ML-r2SCAN predicts that Re3CTc in P63mc has a predicted VBM–CBM gap of 0.00 eV.
an ML model of the study of adsorption in HSE06+D4 (starting from r²SCAN+rVV10's structures) predicts that a Pd$_2$AuBi$_4$(01-18) slab in No. 166 has a ΔE$_{ads}$ of H (HSE06-D4) of 0.19 eV.
ML-HSE06 gives UTl$_4$CuPd$_2$S$_7$ in No. 1 a predicted VBM–CBM gap of 1.05 eV.
ML-r²SCAN+rVV10 predicts that Sb$_2$CuBr$_5$ in No. 107 has an effective mass of electrons of 0.46 mₑ.
ML-r2SCAN predicts that a Hf$_5$Fe$_4$Co(100) slab in No. 123 has a surface energy per unit area of 2.51 J/m2.
ML-r2SCAN predicts that Y2Cu2SbP in P-6m2 has a predicted VBM–CBM gap of 0.00 eV.
an ML model of a dielectric-dependent hybrid + spin-orbit coupling gives β-Ga$_{1.75}$In$_{0.25}$O$_3$/β-Al$_{0.25}$In$_{0.5}$Ga$_{1.25}$O$_3$ on β-Al$_{1.25}$Ga$_{0.75}$O$_3$(010) (remark: this method failed a lab check) a valence band offset ΔE$_v$ (positive if lower in the second layer) of -0.19 eV.
an ML model of a dielectric-dependent hybrid + spin-orbit coupling gives β-In0.25Ga1.75O3/β-Al1.25Ga0.75O3 on β-Sc0.75In1.25O3(001) (remark: this method failed a lab check) a conduction band offset ΔE$_c$ (positive if lower in the first layer) of 1.11 eV.